Neural-network predictions for real and hypothetical materials (not calculations).

Task: estimate the ML-r2SCAN+rVV10 result for Sr₁₃Se₄I₁₂O₃ (space group #163).
Answer: energy offset of the second conduction band from the first 0.05 eV